Predictions of a model fitted to DFT for materials that may not exist

## amorphous Si92Sc8 oxide
ML-HSE results
remark: a learned potential made the glass
estimated Eg (with band tails): 6.19 eV

## Bi5Co2Ag (I4/mcm)
ML-r²SCAN results
estimated bandgap energy: 0.00 eV